# Neural-network predictions for real and hypothetical materials (not simulated directly)

ML-HSE06 with spin–orbit coupling predicts that InP0.25Sb0.75/In0.25Al0.75As on InP(001) (remark: this method failed a lab check) has a hole barrier from the first layer into the second of 1.21 eV.
ML-HSE06 with spin–orbit coupling gives In0.625Al0.375As0.4375P0.5625/Ge on InP(001) (remark: this method failed a lab check) a hole barrier from the first layer into the second of -1.01 eV.
ML-HSE06 with spin–orbit coupling predicts that In0.75Ga0.25As/In0.25Al0.75As0.375Sb0.625 on InP(110) (remark: this method failed a lab check) has a hole barrier from the first layer into the second of -0.27 eV.
ML-HSE06 with spin–orbit coupling predicts that the Al₀.₆₈₇₅Ga₀.₃₁₂₅P₀.₆₂₅Sb₀.₃₇₅/ZnSe₀.₆₂₅Te₀.₃₇₅ heterojunction on a (110) AlAs₀.₈₁₂₅P₀.₁₈₇₅ substrate (remark: this method failed a lab check) has a hole barrier from the first layer into the second of 0.40 eV.
ML-HSE06 with spin–orbit coupling predicts that the Si₀.₉₃₇₅Ge₀.₀₆₂₅/In₀.₀₆₂₅Al₀.₄₃₇₅Ga₀.₅As₀.₅Sb₀.₅ heterojunction on a (001) Si substrate (remark: this method failed a lab check) has a hole barrier from the first layer into the second of -0.85 eV.
ML-HSE06 with spin–orbit coupling predicts that the AlAs₀.₇₅Sb₀.₂₅/In₀.₃₇₅Al₀.₆₂₅Sb heterojunction on a (001) InP substrate (remark: this method failed a lab check) has a hole barrier from the first layer into the second of -0.89 eV.
ML-HSE06 with spin–orbit coupling gives the In₀.₃₁₂₅Al₀.₆₈₇₅As₀.₆₈₇₅P₀.₃₁₂₅/In₀.₅₆₂₅Ga₀.₄₃₇₅P₀.₃₇₅Sb₀.₆₂₅ heterojunction on a (001) InP substrate (remark: this method failed a lab check) a hole barrier from the first layer into the second of -0.95 eV.
ML-HSE06 with spin–orbit coupling predicts that In0.1875Al0.375Ga0.4375N/Al0.8125Ga0.1875N on Al0.1875Ga0.8125N(0001) (remark: this method failed a lab check) has a hole barrier from the first layer into the second of 0.47 eV.
ML-HSE06 with spin–orbit coupling gives the GaAs₀.₁₈₇₅Sb₀.₈₁₂₅/In₀.₆₈₇₅Al₀.₂₅Ga₀.₀₆₂₅P heterojunction on a (001) In₀.₂₅Ga₀.₇₅As substrate (remark: this method failed a lab check) a hole barrier from the first layer into the second of 1.41 eV.
ML-HSE06 with spin–orbit coupling gives Al0.125Ga0.875As0.375Sb0.625/In0.4375Ga0.5625As0.125P0.875 on In0.5625Al0.4375As(001) (remark: this method failed a lab check) a hole barrier from the first layer into the second of 0.60 eV.
ML-HSE06 with spin–orbit coupling predicts that GaSb/In0.0625Ga0.9375As0.6875P0.3125 on GaAs(110) (remark: this method failed a lab check) has a hole barrier from the first layer into the second of 1.28 eV.
ML-HSE06 with spin–orbit coupling gives the In₀.₂₅Al₀.₇₅N/In₀.₃₇₅Al₀.₅Ga₀.₁₂₅N heterojunction on a (0001) In₀.₁₂₅Ga₀.₈₇₅N substrate (remark: this method failed a lab check) a hole barrier from the first layer into the second of -0.30 eV.